Estimates for ideal, clean interfaces

Task: estimate the estimated r2SCAN+rVV10 result for the orthorhombic GdAlO3 (100)/TiO2 (100) [P42/mnm] interface.
Answer: work of separation 1.16 J m⁻²